These calculated values have been blurred a little, so none is exact

We ran approximate hybrid DFT (HSE06) on a pair made of a chlorine dopant on a carbon site and a scandium dopant on a silicon site in 4H-SiC and found that its (-/0) charge transition level above the VBM is 2.9 eV.